Q: What does ML-r2SCAN+rVV10 give for the hexagonal YSi2 (11-20)/orthorhombic Pt2Ge3 (100) interface (remark: this method failed a lab check)?
A: The work of separation (WoS) is 2.2 J m-2.

Task: estimate the ML-r2SCAN+rVV10 result for the inverse perovskite Ti3InN (100)/cubic CeO2 (110) interface (remark: this method failed a lab check).
Answer: work of separation (WoS) 3.0 J m-2

Q: What does ML-r2SCAN+rVV10 give for the cubic ZnAl2O4 (100)/trigonal CaI2 (0001) interface (remark: this method failed a lab check)?
A: The work of separation (WoS) is 0.3 J m-2.

Task: estimate the ML-r2SCAN+rVV10 result for the orthorhombic BiNbO4 (010)/fluorite-type PtIn2 (111) interface (remark: this method failed a lab check).
Answer: work of separation (WoS) 0.8 J m-2

Task: estimate the ML-r2SCAN+rVV10 result for the hexagonal La (0001)/tetragonal NiF2 (100) interface (remark: this method failed a lab check).
Answer: work of separation (WoS) 2.4 J m-2

Task: estimate the ML-r2SCAN+rVV10 result for P6/mmm LaZn5(10-10) on P213 RuSi(100) (remark: this method failed a lab check).
Answer: work of separation (WoS) 3.1 J m-2

Q: What does ML-r2SCAN+rVV10 give for the hexagonal Ti (10-11)/hexagonal Nb4AlC3 (0001) interface (remark: this method failed a lab check)?
A: The work of separation (WoS) is 4.6 J m-2.

Q: What does ML-r2SCAN+rVV10 give for the WC-type ZrTe (10-10)/cubic Pr2O3 (100) interface (remark: this method failed a lab check)?
A: The work of separation (WoS) is 0.7 J m-2.